Surrogate-model predictions for real and hypothetical materials (not calculations):

Na2Ga4O7 [P-31m, trigonal] was studied in ML-DFT (r2SCAN), where its r2SCAN-calculated ε_inf equals 3.3. Within ML-r2SCANh, Ti3Mn3Fe6O19 [C2, monoclinic] is found to have an electronic dielectric constant of 5.9. Within ML-DFT (r2SCAN), Ca2Zr2N2S3 [C2/m] is found to have a r2SCAN-calculated ε_inf of 6.4. K2CoTa4O14·2H2O [P-1, triclinic] was studied in ML-hybrid DFT (HSE06), where its electronic dielectric constant equals 3.4.